Neural-network predictions.

[ML-r2SCAN meta-GGA] CaSiSn4Rh4 [Cmce]: largest principal plasma frequency = 3.55 eV
[ML-r2SCAN meta-GGA] intermetallic Ga2Zn6In [Fmmm]: largest principal plasma frequency = 9.05 eV
[ML-r2SCAN+U] RbFeRh2O6 (rubidium iron rhodium oxide) [R-3]: largest principal plasma frequency = 1.07 eV
[ML-r2SCAN meta-GGA] FePd9Pt2 [P4/mmm]: largest principal plasma frequency = 5.29 eV
[ML-r2SCAN meta-GGA] intermetallic YScZnPt [R-3m]: largest principal plasma frequency = 3.79 eV
[ML-r2SCAN meta-GGA] intermetallic Ca2PdCu5 [C2/m]: largest principal plasma frequency = 5.15 eV
[ML-r2SCAN meta-GGA] intermetallic Ta3Ru [P63/mmc]: largest principal plasma frequency = 5.06 eV
[ML-r2SCAN meta-GGA] Fe2AuSi (iron gold silicide) [I4/mmm]: largest principal plasma frequency = 5.32 eV
[ML-r2SCAN meta-GGA] intermetallic Hf3Ag2Zn2 [C2/m]: largest principal plasma frequency = 3.58 eV
[ML-r2SCAN meta-GGA] intermetallic SrY3Cu2 [I-42d]: largest principal plasma frequency = 2.04 eV
[ML-r2SCAN meta-GGA] intermetallic YLu4Zn5 [P4/mmm]: largest principal plasma frequency = 4.36 eV
[ML-r2SCAN meta-GGA] HfRu2CrB (hafnium ruthenium chromium boride) [P4/mmm]: largest principal plasma frequency = 2.62 eV
[ML-r2SCAN meta-GGA] intermetallic MgScSn2 [P4/mmm]: largest principal plasma frequency = 6.80 eV
[ML-r2SCAN meta-GGA] Sr2Ni3Si2 (strontium nickel silicide) [C2/m]: largest principal plasma frequency = 4.81 eV
[ML-r2SCAN meta-GGA] intermetallic Cu5Rh2Ga5 [Immm]: largest principal plasma frequency = 5.82 eV
[ML-r2SCAN meta-GGA] Ba2Rh4Sb3As [P-4m2]: largest principal plasma frequency = 4.32 eV